AgBa₂Sb in Fm-3m, W_Sb | ML-r2SCAN+rVV10 with HSE06 band edges (remark: further charges may be stable) | (+/0) charge transition level above the VBM: 0.17 eV
Ag3NbSe2S2 in Cmm2, Te on Se's site | ML-r2SCAN+rVV10 with HSE06 band edges (remark: further charges may be stable) | (+/0) charge transition level above the VBM: 0.01 eV
SnSe2 in P-3m1, Se vacancy | ML-r2SCAN+rVV10 with HSE06 band edges (remark: further charges may be stable) | (+/0) charge transition level above the VBM: 0.88 eV
ordered GaAs₀.₈₇₅P₀.₁₂₅ in F-43m, O_P | ML-HSE06 (remark: further charges may be stable) | (+/0) charge transition level above the VBM: 0.81 eV
molybdic oxide in Pnma, Cuᵢ | ML-r2SCAN+rVV10 with HSE06 band edges (remark: further charges may be stable) | (+/0) charge transition level above the VBM: 2.94 eV
NaYZn2S4 in P-3m1, Ce on Na's site | ML-r2SCAN+rVV10 with HSE06 band edges (remark: further charges may be stable) | (+/0) charge transition level above the VBM: 2.83 eV
ZGP in I-42d, O_P | ML-r2SCAN with HSE06 band edges (remark: further charges may be stable) | (+/0) charge transition level above the VBM: 0.72 eV
IrSc₂O₆ in P4₂/mnm, O_Sc | ML-HSE06 (remark: further charges may be stable) | (+/0) charge transition level above the VBM: 0.72 eV
Ti₂In₂O₇ in C2/m, Ti_In | ML-r2SCAN with HSE06 band edges (remark: further charges may be stable) | (+/0) charge transition level above the VBM: 3.89 eV
Cu₂Sr₄O₇ in P2₁/c, Pm_Sr | ML-HSE06 (remark: further charges may be stable; 4f levels left out) | (+/0) charge transition level above the VBM: 1.56 eV
aluminium phosphide in F-43m, Co_Al | ML-r2SCAN with HSE06 band edges (remark: further charges may be stable) | (+/0) charge transition level above the VBM: 0.41 eV
zirconium oxide in P2₁/c, Nb_Zr | ML-r2SCAN (remark: further charges may be stable) | (+/0) charge transition level above the VBM: 3.68 eV
C₁₂H₁₂N₄NiO₄ in Fddd, V_O | ML-DD-RSH-CAM (remark: further charges may be stable) | (+/0) charge transition level above the VBM: 2.05 eV
Li₄Cd₂SiSnSe₈ in Pmn2₁, In_Cd | ML-HSE06 (remark: further charges may be stable) | (+/0) charge transition level above the VBM: 2.12 eV
Ge₃Te₂Se in P-3m1, Teᵢ | ML-r2SCAN+rVV10 with HSE06 band edges (remark: further charges may be stable) | (+/0) charge transition level above the VBM: 0.08 eV
WMg₃O₆ in R-3, V_O | ML-DD-RSH-CAM (remark: further charges may be stable) | (+/0) charge transition level above the VBM: 5.27 eV